ML estimates for possibly hypothetical materials:

At the ML-r2SCAN+rVV10 level, Fm-3m Ca(100) on P2/c InTaO4(110) (remark: this method failed a lab check) shows a work of interfacial separation of 2.79 J m-2. At the ML-HSE06 with spin–orbit coupling level, a Cd0.4375Mg0.5625S/In0.0625Al0.4375Ga0.5As heterostructure, (001) orientation, at the in-plane lattice constant of GaAs (remark: this method failed a lab check) shows a conduction band offset (second layer relative to the first layer) of 0.45 eV. According to ML-r2SCAN with HSE06 band edges, interstitial O in Cd4OTe3 (Pmn21) (remark: further charges may be stable) has a donor level (1+/0) above E_v of 0.35 eV. At the ML-r2SCAN+rVV10 with HSE06 band edges level, P-3m1 ZrSe2(0001) on Cmc21 Cs2S3(010), fit 2 shows a valence band offset (film relative to the substrate) of -0.09 eV. At the ML-G0W0 with spin-orbit coupling level, TiW7S8O32 (#1) shows an estimated band-gap energy of 1.77 eV. According to ML-r2SCAN with HSE06 band edges, an Al antisite on the Sb site in InAl2Sb3 (#9) (remark: further charges may be stable) has a donor level (1+/0) above E_v of 0.16 eV. According to ML-r2SCAN on a learned potential's paths, Ba vacancy (V_Ba) diffusion in BaSi2 (barium disilicide) (#62) (path: the easiest) has an activation barrier for hopping of 1.13 eV. At the ML-r2SCAN+rVV10 level, Cu6Sn5(100) on a NaBr(110) substrate, lattice match 3 (remark: this method failed a lab check) shows a work of interfacial separation of 0.42 J m-2. At the ML-DFT-r2SCAN level, Ho3RuC4(010) (#12) shows a surface energy σ of 1.61 J m-2. At the ML-r2SCAN+rVV10 level, BaCuSi2BS7(01-13) (#144) shows a VBM depth below vacuum of 5.08 eV. According to an ML model of the study of adsorption in HSE06+D4 (starting from r2SCAN's structures), Ga8SbP7(210) (#216) has an energy change on oxygen adsorption using the HSE06 hybrid functional with Grimme's D4 dispersion of 0.22 eV. According to ML-r2SCAN+rVV10, C2H2BClF3N (#2) has an effective mass of holes of 9.4 m_0. According to ML-DFT-r2SCAN, Y3Cu7Ag2 (#147) has a formation enthalpy of -0.17 eV per atom. At the ML-DFT-r2SCAN level, the a-SiO2–VHf interface (remark: a learned potential made the glass; this method failed a lab check) shows an effective work function of 3.68 eV. At the ML-DFT-r2SCAN level, copper dissolved at low concentration in Mn (manganese metal) (#141) shows an E_sol relative to the pure solute element of 0.02 eV. According to ML-DFT-r2SCAN, Ca3Ce2N4(31-2) (#12) has a workfunction of 2.37 eV. According to ML-DFT-r2SCAN, Pd2IrO6 (Pnnm) has a resistivity ρ at 300 K of 51 μΩ cm. According to ML-r2SCAN+rVV10, C14H32CaN10O16 (#2) has an effective mass of holes of 14.1 m_0. According to ML-r2SCAN with HSE06's shift, amorphous Si38In35B19P8 oxide (remark: a learned potential made the glass; this method failed a lab check) has an estimated band gap energy by the Tauc method of 4.21 eV. At the ML-r2SCAN+rVV10 with HSE06 band edges level, a SrS(100)/CsS(101) stack, lattice match 2 shows a valence band offset (film relative to the substrate) of -0.25 eV. According to ML-r2SCAN with hybrid band edges, amorphous Ta0.6Mg0.4O1.63N0.18 on Ge (remark: a learned potential made the glass; this method failed a lab check) has an electron tunneling barrier of 2.01 eV. At the ML-r2SCAN+rVV10 level, RbNpSiI8Br (#14) shows an effective mass of holes of 4.3 m_0. At the ML-DFT-HSE06 level, a Pr-site vacancy in LiPrO2 (#14) (remark: further charges may be stable; 4f levels left out) shows an acceptor level (0/1−) above E_v of 0.89 eV. According to ML-r2SCAN+rVV10 with HSE06 band edges, Bi(0001) on ZrO2(001) (baddeleyite structure) has an E_c − E_F at the interface of 1.41 eV. According to ML-r2SCAN+rVV10, the (001) surface of Pb2MoS5 (C2/m) has a VBM depth below vacuum of 6.16 eV. At the ML-r2SCAN+rVV10 level, glassy 28.2Al2O3–52.6HfO2–19.2TiO2 (mol%) (remark: a learned potential made the glass) shows a ρ of 6.32 g/cm^3. At the ML-r2SCAN with HSE06 band edges level, a S-on-Cl substitution in SrMnClF3 (#12) (in the growth that favours it most) (remark: further charges may be stable) shows an energy of defect formation with the Fermi level at the gap centre of 0.88 eV. According to ML-DFT-r2SCAN, glassy Al0.76Hf0.24O1.239N0.254 (remark: a learned potential made the glass) has a low-frequency dielectric constant of 11.7. At the ML-HSEsol level, IrTeO4 (#14) shows an estimated band-gap energy of 0.29 eV. According to ML-r2SCAN+U, Sc2WO6 (Pbcn) has a K_0 of 176 GPa. At the ML-r2SCAN+rVV10 with HSE06 band edges level, a GeAsSe(001)/ZnP2(001) stack shows a valence band offset (film relative to the substrate) of -0.82 eV. At the ML-r2SCAN+rVV10 level, copper dissolved at low concentration in Sb (antimony) (#166) shows an E_sol relative to the pure solute element of 1.14 eV.